Learned estimates of DFT results for known or invented materials:

Within ML-r2SCAN+rVV10, an Al(111)/Cu2O(110) junction (remark: this method failed a lab check) is found to have a work per unit area to separate the interface into two free surfaces of 2.30 J/m^2.

Within ML-r2SCAN+U and HSE06, monoclinic Ga2Se2O7 (P21/c, #14) is found to have a static k value of 8.8.

monoclinic CsTe4 (P21/c, #14) (temperature: 300) was studied in ML-r2SCAN+D4, where its directionally averaged lattice thermal conductivity κ_l at 300 K for a monoisotopic composition (Peierls–Boltzmann equation, r2SCAN) equals 0.317 W m⁻¹ K⁻¹.

A (021) slab of orthorhombic vanadium monoboride (VB) (Cmcm, #63) was studied in ML-DFT (r2SCAN), where its r2SCAN E_ad(CH3) equals -0.42 eV.

Germanium on the sulfur site in triclinic ZnIn2GeS2 (P1, #1) was studied in ML-DD-RSH-CAM (remark: further charges may be stable), where its (−/0) thermodynamic transition level above the valence band edge equals 0.55 eV.

La0.5Y0.5InO3/KNbO3 on KNbO3(001) was studied in an ML model of a dielectric-dependent hybrid+SOC (remark: this method failed a lab check), where its CBO (KNbO3 relative to La0.5Y0.5InO3) equals -1.99 eV.

Within ML-hybrid DFT (HSE06), monoclinic PbPdBr5 (C2/c, #15) is found to have a predicted energy gap of 0.26 eV.

monoclinic AgInSnTe3 (P21/m, #11) was studied in ML-r2SCAN+rVV10, where its hole effective mass equals 0.46 m₀.

Within ML-DFT (r2SCAN), trigonal MgMn2O6 (P-31m, #162) is found to have a formation energy of -1.85 eV per atom.

A (01-15) slab of rhombohedral Tm3MgRu4 (R-3m, #166) was studied in ML-DFT (r2SCAN), where its work function equals 3.48 eV.

Within ML-HSE06+SOC, the interface of Al0.75Ga0.25As0.5625Sb0.4375 with InAlAs (68.75% In) (substrate: InP(001)) (remark: this method failed a lab check) is found to have a VBO (Al0.75Ga0.25As0.5625Sb0.4375 relative to In0.6875Al0.3125As) of 0.16 eV.

The (110) surface of Li3PO4 (Pmn21) was studied in ML-r2SCAN+rVV10, where its IP equals 6.18 eV.

Na2PdS2 (Immm) was studied in ML-DFT (r2SCAN), where its predicted energy gap equals 1.10 eV.

Within ML-HSE06+SOC, the interface of GaAsSb (75% Sb) with In0.5Ga0.5As0.75P0.25 (substrate: InP(001)) (remark: this method failed a lab check) is found to have a CBO (In0.5Ga0.5As0.75P0.25 relative to GaAs0.25Sb0.75) of -0.48 eV.

Within ML-DFT (r2SCAN), the IrSi/Ge(110) interface is found to have an interface energy per unit area of 1.10 J/m^2.

P4/mmm TaRu(110) on Pm-3n V3Sn(100) was studied in ML-r2SCAN+rVV10 (remark: this method failed a lab check), where its work per unit area to separate the interface into two free surfaces equals 4.52 J/m^2.